Output of a DFT surrogate for real and hypothetical materials:

Pm-3m PbTiO3(110) on P42/mnm TiO2(100) was studied in ML-r2SCAN+rVV10 with HSE06 band edges, where its band offset VBM(PbTiO₃) − VBM(TiO₂) equals 0.53 eV.